{"formula": "ZnW", "sg": "Fd-3m", "xc": "ML-DFT-r2SCAN", "orientation-averaged linear expansion coefficient α(300 K) [×10⁻⁶ K⁻¹]": 9}
{"formula": "TaNb2CoB5", "sg": "R3m", "xc": "ML-DFT-r2SCAN", "orientation-averaged linear expansion coefficient α(300 K) [×10⁻⁶ K⁻¹]": 6}
{"formula": "RbLu2Be2NbO8", "sg": "Fm-3m", "xc": "ML-r2SCAN, quasi-harmonic to first order", "r²SCAN orientation-averaged coefficient of linear thermal expansion at room temperature [×10⁻⁶ K⁻¹]": 7}
{"formula": "K2CdTiSe4", "sg": "I-42m", "xc": "ML-DFT-r2SCAN", "orientation-averaged linear expansion coefficient α(300 K) [×10⁻⁶ K⁻¹]": 22}
{"formula": "Ti3Ga2Al", "sg": "C2/c", "xc": "ML-r2SCAN, quasi-harmonic to first order", "r²SCAN orientation-averaged coefficient of linear thermal expansion at room temperature [×10⁻⁶ K⁻¹]": 10}
{"formula": "Na3PSe4", "sg": "Pmn21", "xc": "ML-DFT-r2SCAN", "orientation-averaged linear expansion coefficient α(300 K) [×10⁻⁶ K⁻¹]": 28}
{"formula": "Ti3V2Ge3", "sg": "C2/m", "xc": "ML-r2SCAN, quasi-harmonic to first order", "r²SCAN orientation-averaged coefficient of linear thermal expansion at room temperature [×10⁻⁶ K⁻¹]": 9}
{"formula": "Re2B", "sg": "Fddd", "xc": "ML-r2SCAN, quasi-harmonic to first order", "r²SCAN orientation-averaged coefficient of linear thermal expansion at room temperature [×10⁻⁶ K⁻¹]": 5}
{"formula": "LaNiAs", "sg": "P3m1", "xc": "ML-r2SCAN, quasi-harmonic to first order", "r²SCAN orientation-averaged coefficient of linear thermal expansion at room temperature [×10⁻⁶ K⁻¹]": 11}
{"formula": "InAlO", "sg": "R-3m", "xc": "ML-DFT-r2SCAN", "orientation-averaged linear expansion coefficient α(300 K) [×10⁻⁶ K⁻¹]": 13}
{"formula": "Be2Ge2SbAs3", "sg": "C2", "xc": "ML-DFT-r2SCAN", "orientation-averaged linear expansion coefficient α(300 K) [×10⁻⁶ K⁻¹]": 6}
{"formula": "Cr2NiBe", "sg": "P4/nmm", "xc": "ML-r2SCAN, quasi-harmonic to first order", "r²SCAN orientation-averaged coefficient of linear thermal expansion at room temperature [×10⁻⁶ K⁻¹]": 11}
{"formula": "UScN2", "sg": "Pnma", "xc": "ML-r2SCAN, quasi-harmonic to first order", "r²SCAN orientation-averaged coefficient of linear thermal expansion at room temperature [×10⁻⁶ K⁻¹]": 7}
{"formula": "Hf3TiAl4Fe4CoCu3", "sg": "P21/m", "xc": "ML-r2SCAN, quasi-harmonic to first order", "r²SCAN orientation-averaged coefficient of linear thermal expansion at room temperature [×10⁻⁶ K⁻¹]": 10}
{"formula": "V5Ta4", "sg": "I4/m", "xc": "ML-DFT-r2SCAN", "orientation-averaged linear expansion coefficient α(300 K) [×10⁻⁶ K⁻¹]": 7}
{"formula": "Sr4Ca10Ac3Al13Cu6", "sg": "P6/mmm", "xc": "ML-DFT-r2SCAN", "orientation-averaged linear expansion coefficient α(300 K) [×10⁻⁶ K⁻¹]": 15}
{"formula": "Li2Mo2Se3", "sg": "P-1", "xc": "ML-r2SCAN+rVV10, quasi-harmonic to first order", "r²SCAN orientation-averaged coefficient of linear thermal expansion at room temperature [×10⁻⁶ K⁻¹]": 18}
{"formula": "Sc12TiO20", "sg": "I23", "xc": "ML-r2SCAN, quasi-harmonic to first order", "r²SCAN orientation-averaged coefficient of linear thermal expansion at room temperature [×10⁻⁶ K⁻¹]": 8}
{"formula": "Y3Cu13", "sg": "P4/mmm", "xc": "ML-r2SCAN, quasi-harmonic to first order", "r²SCAN orientation-averaged coefficient of linear thermal expansion at room temperature [×10⁻⁶ K⁻¹]": 15}
{"formula": "Sc5Co2Cu2O11", "sg": "R-3m", "xc": "ML-r2SCAN+U", "orientation-averaged linear expansion coefficient α(300 K) [×10⁻⁶ K⁻¹]": 5}
{"formula": "SrGdO(BO3)", "sg": "Pnma", "xc": "ML-DFT-r2SCAN", "orientation-averaged linear expansion coefficient α(300 K) [×10⁻⁶ K⁻¹]": 10}
{"formula": "Ir4Sb3Ge", "sg": "R3", "xc": "ML-r2SCAN, quasi-harmonic to first order", "r²SCAN orientation-averaged coefficient of linear thermal expansion at room temperature [×10⁻⁶ K⁻¹]": 9}
{"formula": "Mg5Rh10Cu16", "sg": "F-43m", "xc": "ML-r2SCAN, quasi-harmonic to first order", "r²SCAN orientation-averaged coefficient of linear thermal expansion at room temperature [×10⁻⁶ K⁻¹]": 12}
{"formula": "LaZrN2", "sg": "P4/mmm", "xc": "ML-r2SCAN, quasi-harmonic to first order", "r²SCAN orientation-averaged coefficient of linear thermal expansion at room temperature [×10⁻⁶ K⁻¹]": 9}